crystal & space group & case & method & mean lattice thermal conductivity with one isotope of each element at 300 K by the Boltzmann equation in r2SCAN [W/(m K)] \\
\hline
rubidium sodium gallium phosphide RbNa$_8$Ga$_3$P$_6$ & Pnma, No. 62 & temperature: 300 & ML-r²SCAN & 0.85 \\
Bi3InS6 & R3m & - & ML-r²SCAN & 1.39 \\